Approximate values: calculated results with some random noise added.

Next is the W(C) alloy at 700 K, where approximate DFT-r2SCAN puts the free energy of solute segregation to grain boundaries at about -2.7 eV.
Density functional theory with approximate LDA (VASP, on a learned potential's structure, mesh ang: 48) puts the segregation energy per point defect for Mo Σ5(310) GB + C_i (site 1) + C_Mo (tight site) at -1.85 eV.
Within the approximate DFT-HSE06 approximation, the complex binding energy for (Al$_{\mathrm{Ga}}$–N$_{\mathrm{O}}$) (q = +2) from Al$_{\mathrm{Ga}}$ (q = 0) + N$_{\mathrm{O}}$ (q = +2) (> 0 is attractive) for the Al-N pair (Al$_{\mathrm{Ga}}$–N$_{\mathrm{O}}$) in IGZO (P2/m, an ordered alloy) (remark: the host may rearrange around N_O(+2)) takes the value 0.31 eV.
If approximate DFT-r2SCAN is used for interstitial Al diffusion in diamond-cubic silicon (charge state +1), the resulting migration energy along at least the [1 0 $\bar{1}$] direction is about 1.6 eV.
Going by approximate DFT-r2SCAN, the bulk-to-interface segregation energy ΔE$_{seg}$ (GaAs bulk reference) for the Si-on-Ga or Si-on-In substitutional defect at the interface of In$_{0.5}$Ga$_{0.5}$P on (001) GaAs (0.78×10¹⁴ per cm²) should be -0.1 eV.
Turning to the As-O pair (As$_{\mathrm{Si}}$–O$_{\mathrm{i}}$) in diamond cubic silicon, the approximate DFT-HSE06 complex binding energy for neutral defects (> 0 is attractive) amounts to about -0.04 eV.
Modelling In substituting for Si in the film (site 10, 4 Ti and 3 Si neighbors) of the amorphous Ti$_{0.50}$Si$_{0.50}$/Si contact (wide sample 10) with approximate HSE06 (VASP, unrelaxed, spin orbit: False), one finds that the E$_{seg}$ (bulk → site) is about -1.8 eV.
The approximate PBE0 result for the trap level E$_{t}$ − E$_{v}$ (0/-1) of the Al-Si pair (Al$_{\mathrm{Zr}}$–Si$_{\mathrm{Hf}}$) in ordered Hf$_{0.5}$Zr$_{0.5}$O$_{2}$ (Pc, an ordered alloy) is about 1.80 eV.
The value we adopt for the approximate DFT-r2SCAN E$_{mig}$ for 3D diffusion of diffusion of the Si$_{\mathrm{Ga}}$-V$_{\mathrm{Ga}}$ complex in zinc-blende gallium(III) arsenide (charge state -2) is about 2.49 eV.
The approximate DFT-r2SCAN prediction for the segregation energy per point defect of the Cu Σ19(116) GB (2× supercell) with C segregated interstitially to sites 1 and 3 and substitutionally to the large-volume site is -0.55 eV.
Checked the approximate DFT-HSE06 complex binding energy for neutral defects (> 0 is attractive) for the Ag-Si pair (Ag$_{\mathrm{Zn}}$–Si$_{\mathrm{Zn}}$) in zincite (zinc(II) oxide) and got about 2.79 eV.
